Surrogate-model predictions

We ran ML-predicted HSE06 on Ni on Si's site next to P on Si's site in diamond cubic Si (Fd-3m) and found that its binding energy (positive if they attract) (Ni_Si(-1) + P_Si(+1) → Ni_Si–P_Si(0)) is 0.83 eV. When Na on In's site next to Sn on Ga's site in InGaZnO4 (P2/m) (an ordered alloy) is calculated with ML-predicted HSE06, the binding energy (positive if they attract) (Na_In(-1) + Sn_Ga(+1) → Na_In–Sn_Ga(0)) is 0.41 eV. We ran ML-HSE06 on the (Hf<sub>Al</sub>–C<sub>Al</sub>) defect complex in aluminum nitride and found that its binding energy (positive if they attract) (C_Al(-2) + Hf_Al(0) → C_Al–Hf_Al(-2)) is 2.62 eV. When the (Co<sub>i</sub>–Mg<sub>Zr</sub>) defect complex in m-zirconia is calculated with ML-predicted HSE06, the binding energy (positive if they attract) (between neutral defects) is 5.53 eV. When the (H<sub>i</sub>–Ta<sub>Ga</sub>) defect complex in gallium arsenide is calculated with surrogate HSE06, the binding energy (positive if they attract) (Ta_Ga(0) + H_i(-1) → Ta_Ga–H_i(-1)) is 0.59 eV. We ran ML-HSE06 on the (O<sub>Hf</sub>–Hf<sub>O</sub>) defect complex in hafnium oxide (Pca2<sub>1</sub>) and found that its binding energy (positive if they attract) (Hf_O(+4) + O_Hf(-2) → Hf_O–O_Hf(+2)) is 6.62 eV. We ran ML-estimated HSE06 on the (Sr<sub>Si</sub>–B<sub>Si</sub>) defect complex in beta-silicon nitride and found that its binding energy (positive if they attract) (B_Si(-1) + Sr_Si(0) → B_Si–Sr_Si(-1)) is 1.27 eV. We ran ML-HSE06 on the (P<sub>N</sub>–P<sub>Ga</sub>) defect complex in gallium nitride and found that its binding energy (positive if they attract) (Fermi level at the valence band's top) is 0.3 eV. When the (K<sub>i</sub>–Al<sub>C</sub>) defect complex in carbon (Fd-3m) is calculated with ML-predicted HSE06, the binding energy (positive if they attract) (Al_C(-1) + K_i(+1) → Al_C–K_i(0)) is 1.25 eV. We ran ML-predicted HSE06 on the (Ti<sub>In</sub>–Na<sub>In</sub>) defect complex in bixbyite indium oxide and found that its binding energy (positive if they attract) (between neutral defects) is 2.57 eV. When the (V<sub>Al</sub>–Zr<sub>Al</sub>) defect complex in aluminum arsenide is calculated with ML-estimated HSE06, the binding energy (positive if they attract) (Zr_Al(+1) + v_Al(-1) → Zr_Al–v_Al(0)) is 0.79 eV. When the (P<sub>Si</sub>–Bi<sub>C</sub>) defect complex in 4H-silicon carbide is calculated with ML-estimated HSE06, the binding energy (positive if they attract) (Bi_C(-1) + P_Si(+1) → Bi_C–P_Si(0)) is 1.31 eV. When Cl on O's site next to O on Al's site in alpha-Al2O3 (R-3c) is calculated with surrogate HSE06, the binding energy (positive if they attract) (Cl_O(+1) + O_Al(+3) → Cl_O–O_Al(+4)) is 0.6 eV. We ran ML-HSE06 on the (Zn<sub>La</sub>–S<sub>O</sub>) defect complex in hexagonal lanthanum oxide (P-3m1) and found that its binding energy (positive if they attract) (S_O(0) + Zn_La(-3) → S_O–Zn_La(-3)) is 1.13 eV. We ran ML-predicted HSE06 on the (Mn<sub>i</sub>–Si<sub>Cd</sub>) defect complex in cadmium telluride and found that its binding energy (positive if they attract) (Fermi level at the conduction band's bottom) is 0.49 eV. When the (Cu<sub>i</sub>–Cl<sub>i</sub>) defect complex in beta-gallium oxide (C2/m) is calculated with surrogate HSE06, the binding energy (positive if they attract) (Cl_i(+1) + Cu_i(+1) → Cl_i–Cu_i(+2)) is 0.02 eV.